Output of a DFT surrogate for known or invented materials (not simulated directly).

- glassy B$_{2}$O$_{3}$-SiO$_{2}$-CaO (molar ratio 31.6:43.4:25): ML-r²SCAN (remark: a learned potential made the glass) static dielectric constant 5.59
- Ga$_{5}$MoNiO$_{14}$V$_{2}$ in Imm2: ML-r2SCAN+U bulk modulus 202 GPa
- C$_{2}$GaHf$_{4}$In in Immm: ML-GGA-PBEsol formation energy -0.74 eV/atom
- YBi3S6 in P21/m: ML-r2SCAN+rVV10 bulk modulus 49.5 GPa
- F$_{4}$Na$_{2}$Ti (011) surface in Pbam, from the bulk band edges: ML-HSE ionization potential 3.30 eV
- As$_{5}$Au$_{10}$Cu$_{3}$S$_{3}$Se$_{6}$ (10$\bar{1}$) surface in C2/m: ML-r2SCAN+rVV10 surface energy 0.47 J/m2
- CaY2Se4 in P2/m, (111) surface: ML-r²SCAN ionization potential 5.45 eV
- BaO$_{8}$Te$_{3}$ (110) surface in P4$_{2}$/m: ML-r²SCAN ionization potential 4.83 eV
- glassy H$_{41}$Si$_{26}$N$_{21}$Al$_{12}$ (mass density 2.342 g cm⁻³): ML-r²SCAN (remark: a learned potential made the glass) static dielectric constant 8.4
- ZrBi on diamond(001): ML-r2SCAN with HSE06 band edges (remark: this method failed a lab check) electron barrier 4.08 eV
- AsO$_{64}$V$_{15}$Zn$_{24}$ in Cm: ML-r²SCAN shear modulus 39.7 GPa
- amorphous Te56Hf44 oxide: ML-r2SCAN+rVV10 (remark: a learned potential made the glass) formation energy -2.22 eV/atom